Im-3m Mo(100) on P63mc AlN(0001)A by ML-r2SCAN+rVV10 (remark: this method failed a lab check) => W_sep 4.24 J/m2
La0.5Bi0.5Sc0.5Y0.5O3/CaHfO3 heterojunction on BaTiO3(001) by an ML model of a dielectric-dependent hybrid + SOC (remark: this method failed a lab check) => E_c(second layer) - E_c(first layer) 1.53 eV
SmAl4C3N [C2/m] by ML-HSE06 (remark: 4f levels left out) => predicted energy gap 0.87 eV
CaO(100) grown on Ag2O(100) by ML-r2SCAN+rVV10 with HSE06 band edges => E_v(film) - E_v(substrate) -0.50 eV
monoclinic CoH12C4S2N3(31-2) surface [Cc, no. 9] by ML-r2SCAN+rVV10 => surface energy 0.18 J/m2
rhombohedral Fr2RbRh3F12 [R-3m, no. 166] by ML-r2SCAN => CBM effective mass 5.0 mₑ
Ga2SiSe [I-42d], (101) surface, from the bulk band edges by ML-HSE06 => VBM depth below vacuum 5.14 eV
a-Si-Sc-O (cation ratio Si:Sc = 84:16) by an ML model of a learned potential => ρ 2.34 g/cm^3